Within ML-r2SCAN+rVV10, Cr2InS in P4/mmm is found to have a wavelength (dip in reflectance) of 480 nm.

Within ML-r2SCAN, Pt2CuZn in I4/mmm is found to have a wavelength (dip in reflectance) of 552 nm.

tetragonal Mg₁₂Sr in I4/mmm, #139 was studied in ML-r2SCAN, where its wavelength (dip in reflectance) equals 584 nm.

tetragonal InNbY in P4/nmm, #129 was studied in ML-r2SCAN, where its wavelength (dip in reflectance) equals 520 nm.